# Neural-network predictions for materials that may not exist (not first-principles results)

ML-r2SCAN on a learned potential's paths run on tetragonal Ti2V (space group No. 139), titanium vacancy diffusion, path: the easiest finished: migration barrier = 0.41 eV
ML-RPBE run on trigonal AlTe (11-20) surface (space group No. 164) finished: Ead of H using RPBE = 0.23 eV
ML-r2SCAN meta-GGA run on aluminum containing dissolved technetium at 650 kelvin finished: grain-boundary segregation free energy ΔG_seg = -0.27 eV
ML-r2SCAN meta-GGA run on ZrRuSi on a CdZnTe2(110) substrate finished: interface energy per unit area = 0.93 J m⁻²
ML-HSE06 hybrid DFT run on rhombohedral GeTe (space group No. 160), aluminum on the germanium site (remark: further charges may be stable) finished: (1+/0) thermodynamic transition level above the valence band edge = 0.29 eV
ML-r2SCAN meta-GGA run on monoclinic Gd2Cr2C3 (001) surface (space group No. 12) finished: r²SCAN adsorption energy of F = -3.09 eV
ML-r2SCAN with HSE06's shift run on aluminum silicon oxynitride glass (Si/(Al+Si) = 0.26, N/(N+O) = 0.39) (remark: a learned potential made the glass; this method failed a lab check) finished: predicted E_Tauc = 4.85 eV
ML-r2SCAN+rVV10 with HSE06 band edges run on LaBO3(100) (Pnma)/MgTe(10-10) (P63mc) finished: valence band offset ΔEv (positive if lower in the substrate) = -2.55 eV
ML-r2SCAN meta-GGA run on rhombohedral V2Fe3Ge2 (space group No. 160) finished: predicted band gap = 0.42 eV
ML-r2SCAN+rVV10 run on amorphous Sr40Ta38Y18Al4 oxide (remark: a learned potential made the glass) finished: energy of formation = -3.34 eV per atom
an ML model of the study of adsorption in HSE06 (starting from r2SCAN+rVV10's structures) run on orthorhombic Cu2TiO5 (110) surface (space group No. 63) finished: hydrogen adsorption energy calculated with the HSE06 hybrid functional = -1.88 eV
ML-r2SCAN meta-GGA run on orthorhombic CeCa3Pt2 (space group No. 26) finished: G = 17.5 GPa
ML-r2SCAN+rVV10 run on Sn(100)–Li2O(111) (antifluorite structure) interface (remark: this method failed a lab check) finished: work of interfacial separation per unit area = 0.39 J m⁻²
ML-r2SCAN with HSE06 band edges run on SrB4O7 (space group Pmn21), Si on B's site, in the growth that favours it most (remark: further charges may be stable) finished: formation energy (EF = Eg/2) = 1.80 eV
ML-r2SCAN+rVV10 run on P63/mmc Zr(10-11) on F-43m BeS(110) (remark: this method failed a lab check) finished: interface separation energy = 1.87 J m⁻²
ML-r2SCAN meta-GGA run on film of SbSi3 on a-HfO2, interfacial oxygen 2 nm⁻² (remark: a learned potential made the glass; this method failed a lab check) finished: eWF = 3.85 eV
ML-r2SCAN with HSE06 band edges run on cubic Cu3Ge2Si3P6 (space group No. 217), magnesium on the copper site (remark: further charges may be stable) finished: (0/1-) thermodynamic transition level above the valence band edge = 0.93 eV
ML-BEEF-vdW, on RPBE's structures run on cubic BaMg3Cu (110) surface (space group No. 221) finished: H adsorption energy (BEEF-vdW) = -0.42 eV
ML-r2SCAN meta-GGA run on tetragonal YAu3 (space group No. 139) finished: G = 26.2 GPa
ML-r2SCAN+U run on monoclinic SrCo(PO4)2 (space group No. 12) finished: mh* = 2.79 m₀
ML-r2SCAN meta-GGA run on InGa2Ir5S4O8 (space group R3) finished: formation energy from the elements = -1.05 eV per atom
ML-r2SCAN+rVV10 with HSE06 band edges run on NiSi(011) (Pnma)/SrH2(011) (Pnma) (remark: this method failed a lab check) finished: Ec − EF at the interface = 1.20 eV
ML-r2SCAN with hybrid band edges run on a-Al0.6Y0.4O0.91N0.39/4H-SiC interface (remark: a learned potential made the glass; this method failed a lab check) finished: ΔEc (insulator relative to the semiconductor) = 0.40 eV
ML-r2SCAN meta-GGA run on orthorhombic Sr3Pt2P3 (space group No. 63) finished: G = 42.0 GPa
ML-r2SCAN with HSE06 band edges run on orthorhombic Ge2ON2 (space group No. 36), selenium on the oxygen site (remark: further charges may be stable) finished: (1+/0) thermodynamic transition level above the valence band edge = 0.79 eV
ML-r2SCAN meta-GGA run on CaLa7Zr6N14 (space group R-3), (2-1-13) surface finished: specific surface energy = 0.97 J m⁻²
ML-r2SCAN meta-GGA run on glassy Co0.56Ni0.13B0.07P0.24 (remark: a learned potential made the glass; the modulus is about 15% above a fully relaxed glass's) finished: elastic modulus = 162 GPa
an ML model of a dielectric-dependent hybrid + spin-orbit coupling run on LaScO3/KTaO3 heterostructure, strained to PrScO3 (001) (remark: this method failed a lab check) finished: conduction band offset ΔEc (positive if lower in the first layer) = -2.50 eV
ML-HSE06 hybrid DFT run on RaICl (space group Pnma) finished: predicted band gap = 5.02 eV
ML-r2SCAN meta-GGA run on La2UN4 (space group Pbam) finished: ε_inf = 8.3
ML-r2SCAN meta-GGA run on triclinic Sr8Cu9Pd3Cl8O16 (space group No. 2) finished: bulk modulus = 76 GPa
ML-r2SCAN+rVV10 run on Ti0.69Ba0.31O1.69 glass (remark: a learned potential made the glass) finished: density (d) = 4.45 g cm⁻³